Crystal, Symmetry, Method, Remark, Result
trigonal Ca₂NiWO₆, P3m1, ML-r2SCAN+U, -, predicted VBM–CBM gap 3.26 eV
film of Ir (001) on B-terminated MoB₂ (0001) (rhombohedral MoB₂ structure), -, ML-r2SCAN+rVV10, this method failed a lab check, ideal work of separation (W_sep) 5.00 J m⁻²
cubic HfAs₂O₇, Pa3̄, ML-hybrid DFT (HSE06), -, predicted VBM–CBM gap 6.02 eV
"amorphous strontium hafnium zirconium oxynitride (Hf/(Sr+Hf+Zr) = 0.31, Zr/(Sr+Hf+Zr) = 0.12, N/(N+O) = 0.4)", -, ML-DFT (r2SCAN), a learned potential made the glass, static dielectric constant 16.2
Y₀.₆Mg₀.₄O₀.₇₉N₀.₃₄ on top of Si, -, ML-r2SCAN with hybrid band edges, a learned potential made the glass; this method failed a lab check, barrier height for electrons going from the semiconductor to the insulator 1.00 eV
a-Si₀.₂₉As₀.₁₆Sb₀.₀₈S₀.₄₇, -, an ML model of a learned potential, -, ρ 2.42 g cm⁻³
monoclinic C₁₅H₁₅Cl₅Ag₅Ir₃S₃, Cm, ML-r2SCAN+rVV10, -, shear modulus G 11.7 GPa
BaHI (001)/Bi₂Se₃ (0001) junction, -, ML-r2SCAN+rVV10 with HSE06 band edges, -, barrier height for holes going from the film to the substrate -0.29 eV